Calculated results with some random noise added

* InGaZnO4 in P2/m, W_In-V_In complex, an ordered alloy: approximate HSE06 (remark: the host may rearrange around v_In(0)) binding energy for all-neutral constituents 6.88 eV
* wurtzite GaN, complex of a phosphorus atom occupying a nitrogen site and a missing nitrogen atom: approximate HSE06 reaction energy gain for P_N(0) + v_N(+1) → P_N–v_N(+1) 0.57 eV
* 4H-SiC in P63mc, vanadium (V, which isn't a vacancy) on Si's site next to interstitial C: approximate HSE06 E_b (vanadium_Si• + Cᵢ• → (vanadium_Si–Cᵢ)••, positive if bound) 1.71 eV
* alpha-SnO, sodium at a tin site beside sodium at a tin site: approximate HSE06 fixed-charge binding energy for Na_Sn(-1) + Na_Sn(-1) → Na_Sn–Na_Sn(-2) 0.33 eV
* HfO2 in Pca21, nearest-neighbour configuration of the Hf monovacancy and one Ti atom in place of a host Hf atom: approximate HSE06 (remark: Ti_Hf–v_Hf(-6) may not be converged; Ti_Hf–v_Hf can rearrange into a lower defect; v_Hf(-4) may not be converged; v_Hf can rearrange into a lower defect) binding energy (attraction positive) for Ti_Hf(-2) + v_Hf(-4) → Ti_Hf–v_Hf(-6) -0.69 eV
* 2H-MoS2 in P63/mmc, nearest-neighbor pair of W substituting for Mo and F replacing a S atom: approximate HSE06 binding energy (positive if they attract) (between neutral defects) 0.46 eV
* rutile SnO2 in P42/mnm, F substituting for O next to a Zn atom occupying a Sn site: approximate HSE06 neutral-state association energy 3.06 eV
* theta-Al2O3, F on O's site next to Mg on Al's site: approximate HSE06 binding energy of the complex formed via F_O(-1) + Mg_Al(-1) → F_O–Mg_Al(-2) 0.51 eV
* beta-Ga2O3 in C2/m, substitutional iron on the gallium sublattice paired with substitutional nitrogen on the oxygen sublattice: approximate HSE06 (remark: the host may rearrange around Fe_Ga–N_O(+5); Fe_Ga–N_O(+5) may not be converged) fixed-charge binding energy for Fe_Ga(+1) + N_O(+4) → Fe_Ga–N_O(+5) -0.62 eV
* zinc-blende InP, nearest-neighbor pair of P at an In site and substitutional Mg on the In sublattice: approximate HSE06 binding energy (positive if they attract) (Mg_In(-1) + P_In(0) → Mg_In–P_In(-1)) 0.36 eV
* diamond cubic Si in Fd-3m, nearest-neighbor pair of a Mn_i interstitial and gold replacing a silicon atom: approximate HSE06 binding energy with pair and constituents neutral 1.7 eV
* HfSiO4 in I41/amd, B_Si-Y_Hf complex: approximate HSE06 binding energy (positive if they attract) (B_Si(+1) + Y_Hf(-1) → B_Si–Y_Hf(0)) 1.45 eV
* cubic Y2O3 in Ia-3, Hf_Y-V_O complex: approximate HSE06 pair binding energy at total charge +2 -0.62 eV
* C in Fd-3m, nearest-neighbour configuration of S at a site normally held by C and substitutional O on the C site: approximate HSE06 (remark: O_C–S_C(0) has rearranged away from the named sites) neutral complex dissociation energy 5.74 eV
* bixbyite In2O3, magnesium replacing an indium atom beside hafnium in place of one indium atom: approximate HSE06 energy gain upon Hf_In(+1) + Mg_In(0) → Hf_In–Mg_In(+1) -0.23 eV
* quartz (SiO2) in P3221, As_Si-V_O pair: approximate HSE06 (remark: the host may rearrange around As_Si–v_O(+1)) binding energy of the pair in charge state +1 2.99 eV
* bixbyite Sc2O3, Si on Sc's site next to a vacancy of O: approximate HSE06 binding energy of the pair in charge state +3 0.69 eV
* monoclinic ZrO2, N_O-Nb_Zr pair: approximate HSE06 (remark: N_O–Nb_Zr(+5) may not be converged) stabilization energy of the pair in N_O(+4) + Nb_Zr(+1) → N_O–Nb_Zr(+5) -0.34 eV
* wurtzite AlN, Ge on the Al site paired with the N vacancy: approximate HSE06 energy gain upon Ge_Al(+1) + v_N(+2) → Ge_Al–v_N(+3) -1.24 eV